Crystal, Space group, System, Method, Remark, Result
Y6Ge3SeS2, C2/m, "Ge and Y on each other's sites, charge: 0", ML-r²SCAN, -, formation energy of a close antisite pair 7.66 eV
BaSnF6 (barium hexafluorostannate), R-3, "molybdenum-for-tin substitution (MoSn), optimal growth conditions for forming the defect", ML-r²SCAN with HSE06 band edges, further charges may be stable, midgap formation energy -0.45 eV
Ca5MgSe6 (calcium magnesium selenide), P2_1/m, -, ML-r²SCAN+rVV10, -, effective mass of holes 0.84 m_0
MoFeO3 (molybdenum iron oxide), Pm, -, ML-HSE, -, electronic dielectric constant 7.13
"a-Co–Cu–Si–P (74 at.% Co, 6 at.% Cu, 9 at.% Si and 11 at.% P)", -, -, ML-r²SCAN, a learned potential made the glass; the modulus is about 15% above a fully relaxed glass's, E 160 GPa
non-crystalline W0.45Ga0.29Si0.26Ox, -, -, ML-r²SCAN, a learned potential made the glass, static dielectric constant 7.08
CaIrZn3, P4/nmm, (001) surface, ML-RPBE, -, DFT-RPBE OH adsorption energy -0.92 eV
FePd2Al3 intermetallic, P-3m1, -, ML-r²SCAN, -, predicted VBM–CBM gap 0.00 eV